Task: estimate the ML-r²SCAN+rVV10 result for rhombohedral Ca4CdTe5 (calcium cadmium telluride) in No. 166 (300 K).
Answer: percentage contribution of four-phonon processes to the scattering of heat-carrying phonons 16